NaLi3Ti2Cu12Sn6O24 (space group C2/m) / ML-r2SCAN+U (remark: without LO-TO splitting) / highest zone-center phonon: 755 cm⁻¹
trigonal Ti2In6B (space group P-3m1) / ML-r2SCAN (remark: without LO-TO splitting) / highest zone-center phonon: 511 cm⁻¹
rhombohedral Be4BPS4 (space group R3m) / ML-r2SCAN+rVV10 (remark: without LO-TO splitting) / highest zone-center phonon: 772 cm⁻¹
orthorhombic strontium zirconium selenide (space group Pnma) / ML-r2SCAN+rVV10 (remark: without LO-TO splitting) / highest zone-center phonon: 261 cm⁻¹
Ag2HgSnTeSe3 (space group Cm) / ML-r2SCAN+rVV10 (remark: without LO-TO splitting) / highest zone-center phonon: 226 cm⁻¹
rhombohedral RhSF (space group R-3m) / ML-r2SCAN+rVV10 (remark: without LO-TO splitting) / highest zone-center phonon: 430 cm⁻¹
orthorhombic PbHgSnS4 (space group Ama2) / ML-PBEsol+U (remark: without LO-TO splitting) / highest zone-center phonon: 361 cm⁻¹
monoclinic TaAg2Sb2RuO12 (space group C2) / ML-r2SCAN (remark: without LO-TO splitting) / highest zone-center phonon: 734 cm⁻¹